Approximate values from a learned model for possibly hypothetical materials (not calculations).

ML-DFT-PBEsol run on Ir2MnSi in Fm-3m finished: resistivity ρ at 300 K = 21.7 μΩ·cm
ML-r2SCAN+rVV10 run on amorphous Ca57B43 oxynitride with 34% N (remark: a learned potential made the glass) finished: tensile modulus = 65 GPa